All results below come from a machine-learned surrogate that estimates what the named method would give; none is a calculation or measurement. Some random noise has been added.

Our estimated HSE estimate of the E_bind (neutral pair from neutral constituents, energy cost of separating the pair) for a complex of an Ag dopant on a Sn site and H in an interstitial position (Ag_Sn–H_i) in rutile stannic oxide is about 2.78 eV.
Question: For the Fe–In complex (Fe_i–In_B) in c-boron nitride, what is the binding energy (positive if they attract) (between neutral defects) in estimated HSE? Answer: 0.53 eV.
For a vacancy of Zr next to Be on Si's site in ZrSiO4 (I41/amd), the binding energy E_b for neutral defects (positive means attraction) at the estimated HSE level of theory is -0.1 eV.
The estimated HSE functional places the binding energy (positive if they attract) (between neutral defects) for interstitial Al next to Pd on the Ge site in zinc-blende SiGe (F$\bar{4}$3m, cubic, alloy in an ordered configuration) at 2.39 eV.
Evaluating the vacancy-dopant cluster binding energy (amount by which the neutral cluster lies below all its isolated neutral parts) for the NB2V complex in Si (silicon) with estimated HSE gives 3.44 eV.
Result for Zn in an interstitial position next to a substitutional Cu atom in silicon, estimated HSE level, binding energy (positive if they attract) (between neutral defects): 2.1 eV.
